Machine-learning estimates, not calculations

At the surrogate HSE06 level, the S(C)-S(C) complex in 4H-carborundum shows a complex binding energy for (S(C)-S(C))^{×} formed from S(C)^{×} + S(C)^{×} (isolated defects minus complex) of 0.27 eV.